A fitted model's guesses for possibly hypothetical materials (not first-principles results).

Formula, Functional, Remark, Result
SrHfO3/BaTiO3 grown on KTa0.5Nb0.5O3(001), an ML model of a dielectric-dependent hybrid with spin–orbit coupling, this method failed a lab check, valence band offset of SrHfO3 with respect to BaTiO3 -0.80 eV
PbSnO3/CaZrO3 on Ba0.5Pb0.5TiO3(001), an ML model of a dielectric-dependent hybrid with spin–orbit coupling, this method failed a lab check, valence band offset of PbSnO3 with respect to CaZrO3 0.87 eV
BiSc0.5In0.5O3/CaZr0.75Hf0.25O3 on SrZrO3(001), an ML model of a dielectric-dependent hybrid with spin–orbit coupling, this method failed a lab check, valence band offset of BiSc0.5In0.5O3 with respect to CaZr0.75Hf0.25O3 1.10 eV
NaTaO3/KNbO3 grown on LaScO3(001), an ML model of a dielectric-dependent hybrid with spin–orbit coupling, this method failed a lab check, valence band offset of NaTaO3 with respect to KNbO3 -0.19 eV
β-Al0.5In0.25Ga1.25O3/β-(AlxGa1−x)2O3 (x = 0.25) grown on β-Al1.5Ga0.5O3(−201), an ML model of a dielectric-dependent hybrid with spin–orbit coupling, this method failed a lab check, valence band offset of β-Al0.5In0.25Ga1.25O3 with respect to β-Al0.5Ga1.5O3 0.25 eV
β-Al0.25Ga1.75O3/β-Al0.75In0.5Ga0.75O3 on β-Al2O3(−201), an ML model of a dielectric-dependent hybrid with spin–orbit coupling, this method failed a lab check, valence band offset of β-Al0.25Ga1.75O3 with respect to β-Al0.75In0.5Ga0.75O3 -0.40 eV
NaTaO3/LaxBi1−xScO3 (x = 0.5) grown on SrSnO3(001), an ML model of a dielectric-dependent hybrid with spin–orbit coupling, this method failed a lab check, valence band offset of NaTaO3 with respect to La0.5Bi0.5ScO3 -0.68 eV
Ba0.5Sr0.5Sn0.25Ge0.75O3/CaSnO3 grown on SrSnO3(001), an ML model of a dielectric-dependent hybrid with spin–orbit coupling, this method failed a lab check, valence band offset of Ba0.5Sr0.5Sn0.25Ge0.75O3 with respect to CaSnO3 0.80 eV
β-(AlxGa1−x)2O3 (x = 0.25)/β-(InxGa1−x)2O3 (x = 0.25) grown on β-Al0.25Ga1.75O3(010), an ML model of a dielectric-dependent hybrid with spin–orbit coupling, this method failed a lab check, valence band offset of β-Al0.5Ga1.5O3 with respect to β-In0.5Ga1.5O3 -0.01 eV
NaTaO3/BaZrO3 grown on Ba0.5Sr0.5HfO3(001), an ML model of a dielectric-dependent hybrid with spin–orbit coupling, this method failed a lab check, valence band offset of NaTaO3 with respect to BaZrO3 0.40 eV
YxBi1−xLuO3 (x = 0.5)/BaxPb1−xSnO3 (x = 0.5) grown on PbHfO3(001), an ML model of a dielectric-dependent hybrid with spin–orbit coupling, this method failed a lab check, valence band offset of Y0.5Bi0.5LuO3 with respect to Ba0.5Pb0.5SnO3 1.16 eV
KSbO3/LaGaO3 grown on La0.5Bi0.5Al0.75Sc0.25O3(001), an ML model of a dielectric-dependent hybrid with spin–orbit coupling, this method failed a lab check, valence band offset of KSbO3 with respect to LaGaO3 -0.51 eV